Output of a DFT surrogate for real and hypothetical materials (not calculations):

When Ti2AlC/ZnO(0001) is calculated with ML-r2SCAN with HSE06 band edges (remark: this method failed a lab check), the barrier height ΦBn is -0.6 eV.
We ran ML-r2SCAN with HSE06 band edges on PdSn4 on BP(110) (remark: this method failed a lab check) and found that its barrier height ΦBn is 1.4 eV.
We ran ML-r2SCAN with HSE06 band edges on N at the S position (NS) in IrS2 in Pnma (remark: further charges may be stable) and found that its ε(0/-) − Ev is 0.1 eV.
When Ga2As5 in I-43m is calculated with ML-r2SCAN and r2SCAN+rVV10, the high-frequency dielectric constant is 13.
We ran ML-r2SCAN+rVV10 with HSE06 band edges on ML MoTe2/TaSe2 (remark: this method failed a lab check) and found that its barrier height ΦBn is 1.4 eV.
When the (10-12) surface of SrAl2In in P63/mmc is calculated with ML-r²SCAN, the specific surface energy is 0.7 J m-2.
When HfYLiS4 in R-3m is calculated with ML-r2SCAN and r2SCAN+rVV10, the low-frequency dielectric constant is 19.
When InAuBa2O4 in P4/mmm is calculated with ML-r²SCAN, the high-frequency dielectric constant is 4.5.
When melt-quenched amorphous AlLaMgTiON (19 at.% Al, 16.3 at.% La, 7.1 at.% Mg, 1.8 at.% Ti, 40.2 at.% O and 15.6 at.% N) is calculated with ML-r²SCAN (remark: a learned potential made the glass), the predicted bandgap with tail states is 2.7 eV.
We ran ML-HSE06 on the (10-11) surface of NaLuS2 in R-3m (from the bulk band edges) and found that its E_vac − E_VBM is 5.7 eV.
We ran ML-r²SCAN on melt-quenched amorphous gallium aluminum tin oxide (Al/(Ga+Al+Sn) = 0.41, Sn/(Ga+Al+Sn) = 0.06) (remark: a learned potential made the glass) and found that its static dielectric constant is 10.
When Nb2EuO6 in P-31m is calculated with ML-r²SCAN, the predicted band-gap energy is 0.0 eV.
We ran ML-r2SCAN+rVV10 with HSE06 band edges on CaTiO3(001) (orthorhombic perovskite type) with an Ir(001) overlayer and found that its barrier height ΦBn is 0.6 eV.
We ran ML-r²SCAN on In8Si8TeP8S7 in C2/c and found that its r2SCAN-BTE orientationally averaged lattice thermal conductivity at room temperature in the isotopically pure limit is 1.7 W/mK.
When the (0001) surface plane of Sb2GaTe4 in R-3m is calculated with ML-r²SCAN, the ΔE_S* (r2SCAN) is 0.8 eV.
We ran ML-r2SCAN with HSE06 band edges on N at the O position (NO) in Ca2As2O7 in C2/c (optimal growth conditions for forming the defect) (remark: further charges may be stable) and found that its midgap formation energy is 3.5 eV.
When Bi2In3LuNa2Te10 in Imma is calculated with ML-r2SCAN and r2SCAN+rVV10, the high-frequency dielectric constant is 12.
When the (110) surface plane of RhMn3 in Pm-3m is calculated with ML-r²SCAN, the work function φ is 4.0 eV.
When ScSr2SbO6 in P2_1/c is calculated with ML-r²SCAN, the me* is 0.7 m0.
We ran ML-HSE06 on C on O's site in Ga3O3(PO4) in R3m (remark: further charges may be stable) and found that its ε(0/-) − Ev is 3.1 eV.
We ran ML-r²SCAN on YSe/diamond(001) and found that its interfacial energy per unit area (γ_int) is 3.8 J m-2.
We ran ML-r2SCAN+rVV10 on a neutral O vacancy (VO) in C14H12O6S3 in C2/c (O-rich regime) and found that its formation energy is 2.3 eV.
We ran ML-r2SCAN on a learned potential's paths on diffusion of interstitial As in HgC6As in P3 (path: the easiest) and found that its diffusion energy barrier is 0.5 eV.
When brucite-type CdO2H2 is calculated with ML-r2SCAN+rVV10 (remark: without LO-TO splitting), the highest phonon wavenumber at q = 0 (without LO–TO splitting) is 3775 cm⁻¹.